Estimates from a network trained on simulations for real and hypothetical materials (not first-principles results)

formula & functional & dens. [g/cm^3] \\
\hline
a-As$_{0.4}$Se$_{0.37}$Sb$_{0.13}$Si$_{0.1}$ & an ML model of a learned potential & 4.32 \\
a-Se$_{0.56}$S$_{0.22}$Sb$_{0.12}$Ga$_{0.1}$ & an ML model of a learned potential & 4.23 \\
amorphous silicon scandium oxynitride (Sc/(Si+Sc) = 0.06, N/(N+O) = 0.23) & an ML model of a learned potential & 2.51 \\
amorphous Sb92La8 oxide & an ML model of a learned potential & 4.57 \\
a-Se$_{0.71}$Ge$_{0.17}$Sb$_{0.12}$ & an ML model of a learned potential & 4.36 \\
a-S$_{0.45}$Se$_{0.28}$Si$_{0.15}$As$_{0.12}$ & an ML model of a learned potential & 2.69 \\
a-Se$_{0.44}$Te$_{0.33}$Ga$_{0.12}$Ge$_{0.11}$ & an ML model of a learned potential & 4.80 \\
amorphous Ga72Y28 oxide & an ML model of a learned potential & 4.54 \\
amorphous Al54Mg24Sb22 oxide & an ML model of a learned potential & 3.51 \\
amorphous Ge43Si18Se33S6 & an ML model of a learned potential & 4.05 \\
amorphous Si18Ge10As5Te67 & an ML model of a learned potential & 4.74 \\
a-S$_{0.35}$Se$_{0.25}$Sb$_{0.17}$As$_{0.14}$Sc$_{0.09}$ & an ML model of a learned potential & 4.04 \\
a-Y$_{0.53}$Ta$_{0.37}$Sr$_{0.1}$O$_{1.82}$ & an ML model of a learned potential & 6.03 \\
melt-quenched amorphous Si$_{0.53}$Ta$_{0.38}$Mg$_{0.09}$O$_x$ & an ML model of a learned potential & 4.22 \\
amorphous As30Si70 & an ML model of a learned potential & 3.82 \\
a-S$_{0.43}$Te$_{0.28}$Ge$_{0.15}$Ga$_{0.14}$ & an ML model of a learned potential & 4.03 \\
amorphous Sr50Si50 oxynitride with 19% N & an ML model of a learned potential & 3.67 \\
amorphous Ge16Si12S72 & an ML model of a learned potential & 1.99 \\
amorphous tantalum silicon lanthanum oxynitride (Si/(Ta+Si+La) = 0.39, La/(Ta+Si+La) = 0.19, N/(N+O) = 0.4) & an ML model of a learned potential & 5.98 \\
amorphous Al49Si35Mg16 oxide & an ML model of a learned potential & 2.63 \\
amorphous Al77Si16Ta7 oxide & an ML model of a learned potential & 3.29 \\
amorphous S85La15 oxynitride with 16% N & an ML model of a learned potential & 3.42 \\
amorphous silicon scandium oxynitride (Sc/(Si+Sc) = 0.36, N/(N+O) = 0.3) & an ML model of a learned potential & 3.00 \\
a-Se$_{0.7}$Ge$_{0.18}$Sb$_{0.12}$ & an ML model of a learned potential & 4.35 \\
amorphous strontium silicon scandium oxynitride (Si/(Sr+Si+Sc) = 0.39, Sc/(Sr+Si+Sc) = 0.13, N/(N+O) = 0.2) & an ML model of a learned potential & 3.77 \\
a-Ge$_{0.96}$Sc$_{0.04}$O$_{1.98}$ & an ML model of a learned potential & 3.15 \\
amorphous silicon aluminum oxynitride (Al/(Si+Al) = 0.45, N/(N+O) = 0.29) & an ML model of a learned potential & 2.73 \\
amorphous Si44Sc34Ta22 oxide & an ML model of a learned potential & 3.98 \\
amorphous gallium-silicon-tellurium-selenium (6 at.% Ga, 11 at.% Si, 13 at.% Te and 70 at.% Se) & an ML model of a learned potential & 4.13 \\
amorphous aluminum silicon titanium oxynitride (Si/(Al+Si+Ti) = 0.41, Ti/(Al+Si+Ti) = 0.09, N/(N+O) = 0.17) & an ML model of a learned potential & 2.76 \\
amorphous Si79La13Cr8 oxide & an ML model of a learned potential & 2.77 \\
a-Te$_{0.32}$Si$_{0.26}$Sn$_{0.24}$Se$_{0.18}$ & an ML model of a learned potential & 4.69 \\